Estimates for ideal, clean interfaces

| Formula | Theory | Remark | Result |
|---|---|---|---|
| SrCuAs(0001) with a TiB2(10-11) overlayer | estimated r2SCAN+rVV10 | this method failed a lab check: work of separation | separation work 1.06 J/m^2 |
| P63/mmc Cr2AlC(0001) on P42/mnm TaO2(100) | estimated r2SCAN+rVV10 | - | separation work 2.93 J/m^2 |
| CuPd(110) on SrMoO3(110) (cubic perovskite structure) | estimated r2SCAN+rVV10 | this method has passed no lab check, and failed one on pairs that react | ideal work of separation (W_sep) 1.67 J/m^2 |
| Sr(111) on OsO2(110) (rutile structure) | estimated r2SCAN+rVV10 | this method has passed no lab check, and failed one on pairs that react | ideal work of separation (W_sep) 2.94 J/m^2 |
| Fm-3m Pt(111) on Fm-3m HfN(100) | estimated r2SCAN+rVV10 | - | separation work 4.29 J/m^2 |
| Re(0001) in contact with ZnTiO3(10−14) | estimated r2SCAN+rVV10 | this method failed a lab check: a work of adhesion's change between two substrates | ideal work of separation (W_sep) 1.75 J/m^2 |
| ZnSe2(100) with a BaHBr(001) overlayer | estimated r2SCAN+rVV10 | - | separation work 0.47 J/m^2 |
| MnF2(100) with a Nb3B4(101) overlayer | estimated r2SCAN+rVV10 | this method failed a lab check: work of separation | separation work 1.67 J/m^2 |
| R3c BiFeO3(11-20) on P-43m Cu3TaS4(110) | estimated r2SCAN+rVV10 | - | separation work 1.01 J/m^2 |
| CoSi2(110) with a Cu(111) overlayer | estimated r2SCAN+rVV10 | - | separation work 3.33 J/m^2 |
| In(110) with a hexagonal NbN(10-10) overlayer | estimated r2SCAN+rVV10 | - | separation work 1.36 J/m^2 |
| LaZn(110) with a Pd3B(010) overlayer | estimated r2SCAN+rVV10 | - | separation work 3.11 J/m^2 |
| Fe(110) in contact with diamond-type C(001) | estimated r2SCAN+rVV10 | this method failed its lab check | ideal work of separation (W_sep) 3.7 J/m^2 |
| Ti3Se4(10-10) with a Ti3O(10-10) overlayer | estimated r2SCAN+rVV10 | - | separation work 2.11 J/m^2 |
| P-4m2 Ga2AsP(100) [zincblende (110)] on P63/mmc CuScO2(11-22) | estimated r2SCAN+rVV10 | - | separation work 1.2 J/m^2 |
| WS2(0001) with a ThS2(001) overlayer | estimated r2SCAN+rVV10 | - | separation work 0.39 J/m^2 |
| tetragonal MoO2(101) with a DyH2(111) overlayer | estimated r2SCAN+rVV10 | - | separation work 2.6 J/m^2 |
| LuNiSb(110) with an AgGaTe2(110) overlayer | estimated r2SCAN+rVV10 | - | separation work 1.75 J/m^2 |
| GdGaO3(100) with a BaHBr(001) overlayer | estimated r2SCAN+rVV10 | - | separation work 0.39 J/m^2 |
| Cu3TaSe4(100) with a LiC(011) overlayer | estimated r2SCAN+rVV10 | - | separation work 0.78 J/m^2 |
| Fm-3m Cu(100) on Pa-3 RuTe2(110) | estimated r2SCAN+rVV10 | this method failed a lab check: work of separation | separation work 2.01 J/m^2 |
| XeF2(101) with a PtSi(101) overlayer | estimated r2SCAN+rVV10 | this method failed a lab check: work of separation | separation work 1.46 J/m^2 |
| BaCu2Se2(001) with a Nb(111) overlayer | estimated r2SCAN+rVV10 | this method failed a lab check: work of separation | separation work 3.27 J/m^2 |
| IrSi(101) with a PtCoO2(0001) overlayer | estimated r2SCAN+rVV10 | - | separation work 5.42 J/m^2 |